Machine-learning estimates, not calculations

Compound	Symmetry	Case	Functional	Result
theta-Al2O3	-	complex of the Hf-on-Al substitution and the Zn_Al substitutional defect at nearest-neighbour separation	ML-predicted HSE06	charge-conserving binding energy for Hf_Al(-1) + Zn_Al(-1) → Hf_Al–Zn_Al(-2) -0.16 eV
polar orthorhombic HfO2	-	Te on O's site next to Zr on Hf's site	surrogate HSE06	association energy for Te_O(0) + Zr_Hf(0) → Te_O–Zr_Hf(0) 0.12 eV
wurtzite GaN	P63mc	complex of F in place of one N atom and Mo in place of one Ga atom	ML-estimated HSE06	binding energy of the +2 complex 0.48 eV
BN	F-43m	Mn_B substitutional defect and Zn occupying one B site on neighbouring sites	ML-predicted HSE06	fixed-charge binding energy for Mn_B(+1) + Zn_B(0) → Mn_B–Zn_B(+1) 1.67 eV
4H-SiC	-	Ge_Si-Pd_Si complex	surrogate HSE06	binding energy with the Fermi level at the valence band's top -0.07 eV
monoclinic ZrO2	-	nearest-neighbor pair of a missing oxygen atom and iodine on the oxygen site	ML-predicted HSE06	reaction energy gain for I_O(+1) + v_O(+1) → I_O–v_O(+2) 0.73 eV
α-quartz SiO2	-	extra Na atom between lattice sites and the Si_i defect on neighbouring sites	surrogate HSE06	E_B (neutral) 3.08 eV
crystalline InGaZnO4, with Ga and Zn ordered in rows	-	substitutional Mn on the In site and Be occupying one In site side by side	ML-predicted HSE06	binding energy for E_F pinned at mid-gap 0.03 eV
silicon	-	Mn interstitial beside an Ag atom occupying a Si site	ML-predicted HSE06	energy released by the reaction Ag_Si(0) + Mn_i(+2) → Ag_Si–Mn_i(+2) 1.08 eV
tetragonal rutile SnO2	-	Si_Sn substitutional defect paired with one C atom in place of a host O atom at nearest-neighbour distance	surrogate HSE06	association energy for C_O(+6) + Si_Sn(0) → C_O–Si_Sn(+6) 1.88 eV
alpha-Ge	-	complex of Au in place of one Ge atom and substitutional Ga on the Ge sublattice	ML-HSE06	binding energy for all-neutral constituents 0.51 eV